Estimated by a model fitted to DFT

ML-r2SCAN+rVV10 predicts that NiAs(10-10) (P63/mmc) on MgWO4(010) (P2/c) (remark: this method failed a lab check: work of separation) has a work of separation of 0.3 J/m^2.
ML-r2SCAN+rVV10 gives Ta2Te3(20-1) (C2/m) on HfB12(100) (Fm-3m) a work of separation of 0.6 J/m^2.
ML-r2SCAN+rVV10 gives Fm-3m VH2(110) on C2/m Al2O3(100) (remark: this method failed a lab check: work of separation) a work of separation of 1.2 J/m^2.
ML-r2SCAN+rVV10 gives NdHg(110) (Pm-3m) on Ir2Si(100) (Pnma) a work of separation of 3.7 J/m^2.
ML-r2SCAN+rVV10 predicts that Pnma PtGe(001) on Cmcm NbB(111) has a work of separation of 3.1 J/m^2.
ML-r2SCAN+rVV10 gives Sr2ZnN2(110) (I4/mmm) on Ge(111) (Fd-3m) a work of separation of 1.5 J/m^2.
ML-r2SCAN+rVV10 gives Fm-3m Co2MnSi(110) on P21/m Bi2In4S9(100) (remark: this method failed a lab check: work of separation) a work of separation of 1.2 J/m^2.
ML-r2SCAN+rVV10 predicts that Pt2Ge3(100) (Pnma) on FeCo(110) (Pm-3m) has a work of separation of 3.3 J/m^2.
ML-r2SCAN+rVV10 predicts that VRh3(100) (Pm-3m) on FePd(101) (P4/mmm) has a work of separation of 4.3 J/m^2.
ML-r2SCAN+rVV10 predicts that AuZn(100) (Pm-3m) on Bi4Se3(0001) (R-3m) has a work of separation of 0.9 J/m^2.
ML-r2SCAN+rVV10 gives CoPt(001) (P4/mmm) on MoGe2(101) (Pnma) a work of separation of 3.8 J/m^2.
ML-r2SCAN+rVV10 gives Sr2Si(001) (Pnma) on YTaO4(001) (P2/c) a work of separation of 1 J/m^2.